orthorhombic Er3Co7SbSe10 [No. 71] by ML-r2SCAN -> calculated density 7.42 g/cc
V3B4(112) grown on cesium lead fluoride (100) by ML-r2SCAN+rVV10 -> shortest interatomic distance across the interface 1.77 Å